Calculated results with some random noise added

| compound | system | method | remark | E_b (Fermi energy at mid-gap, positive = bound) [eV] |
|---|---|---|---|---|
| cubic CaF2 | Na_Ca-V_Ca | approximate hybrid DFT (HSE06) | Na_Ca–v_Ca(-3) may not be converged | -0.94 |